Learned estimates of DFT results for real and hypothetical materials (not first-principles results):

ML-r²SCAN+rVV10 run on acetic acid (C2H4O2) in Pna21, orthorhombic finished: valence-band hole effective mass = 5.7 m0
ML-r²SCAN run on La36MoO72W5 in P-1, triclinic (remark: without LO-TO splitting) finished: highest optical phonon frequency at Γ = 764 cm^-1
ML-r²SCAN+rVV10 run on calcium hydride chloride (001) (P4/nmm) with an alumina(100) (C2/m) overlayer (remark: this method failed a lab check) finished: interface separation energy = 0.27 J/m^2
ML-HSE06+SOC run on Si1−xGex (x = 0.875)/Si1−xGex (x = 0.15625) interface on a (001) GaAs substrate (remark: this method failed a lab check) finished: conduction band lineup (second layer measured from the first layer) = -0.62 eV
ML-r²SCAN run on CuScSi5 in P4/mmm, tetragonal finished: rigidity modulus = 44.3 GPa
ML-r²SCAN run on Ca8Ni2Mg in Cm finished: plasma frequency ωp = 2.37 eV
ML-r²SCAN+rVV10 run on Bi2La7N2Si in I4/mmm, tetragonal finished: predicted E_gap = 0.00 eV
ML-HSE run on FeGdO3Rb in P21/m, monoclinic finished: electronic part of the relative permittivity (εel) = 3.52
ML-r²SCAN+rVV10 run on glassy InGeTeS (atomic ratio In:Ge:Te:S = 10:15:15:60) (remark: a learned potential made the glass) finished: elastic modulus (E) = 20.9 GPa
ML-r²SCAN run on fcc Pt, dilute O solute finished: heat of solution with respect to the pure elemental solute = 1.28 eV
ML-r²SCAN with HSE06 band edges run on NiO3Ti in R-3, rhombohedral, aluminum replacing titanium (Al(Ti)) (remark: further charges may be stable) finished: (0/-) thermodynamic transition level above the valence band edge = 0.89 eV
ML-r²SCAN run on Ru2Si contact on InAlAs2(110) finished: interfacial energy γ = 1.02 J/m^2